Output of a DFT surrogate (not simulated directly).

ML-r²SCAN+rVV10 gives monolayer WSSe (S side down) on Ti2CCl2 an ideal work of separation (unrelaxed) of 0.29 J/m^2.
ML-r²SCAN+rVV10 predicts that PdS₂ monolayer on a Co(0001) electrode has an ideal work of separation (unrelaxed) of 2.22 J/m^2.
ML-r²SCAN+rVV10 gives SnS₂ monolayer on an In(001) electrode an ideal work of separation (unrelaxed) of 0.86 J/m^2.
ML-r²SCAN+rVV10 gives SnSe₂ monolayer on a PtTe₂ electrode an ideal work of separation (unrelaxed) of 0.31 J/m^2.